# Learned estimates of DFT results (not calculations)

ML-hybrid DFT (HSE06) run on C2H8B2 [P-3m1] finished: estimated band gap = 7.0 eV
ML-hybrid DFT (HSE06) run on YAs3O9 [C2/c, monoclinic] finished: estimated band gap = 5.5 eV
ML-hybrid DFT (HSE06) run on GdRbNa2Cl6 [C2/c, monoclinic] finished: estimated band gap = 6.1 eV
ML-hybrid DFT (HSE06) run on SnZnTlCsSe4 [C2/m, monoclinic] finished: estimated band gap = 2.2 eV